ML estimates for known or invented materials (not calculations).

With ML-r2SCAN+rVV10, we obtain for Al(SH)O (Cm) an energy separation between the two highest valence bands of 0.519 eV.

Calculations on Ba6ZrO8 (Fm-3m) with ML-DFT (r2SCAN) yield an energy separation between the two highest valence bands of 0.000 eV.

With ML-r2SCAN+rVV10, we obtain for KNaSe<sub>3</sub> (Cmc2<sub>1</sub>) an energy separation between the two highest valence bands of 0.075 eV.

With ML-r2SCAN+rVV10, we obtain for Li<sub>2</sub>SiAs<sub>2</sub> (Ibam) an energy separation between the two highest valence bands of 0.583 eV.

Calculations on AgICl<sub>4</sub> (P2<sub>1</sub>/c) with ML-r2SCAN+rVV10 yield an energy separation between the two highest valence bands of 0.005 eV.

With ML-DFT (r2SCAN), we obtain for Rb<sub>2</sub>ThMo<sub>3</sub>O<sub>12</sub> (C2/c) an energy separation between the two highest valence bands of 0.000 eV.

Calculations on K3 O8 Re1 Te1 (R3m, No. 160) with ML-DFT (r2SCAN) yield an energy separation between the two highest valence bands of 0.004 eV.

Calculations on CaNbFeSnF11 (Pca21) with ML-DFT (r2SCAN) yield an energy separation between the two highest valence bands of 0.000 eV.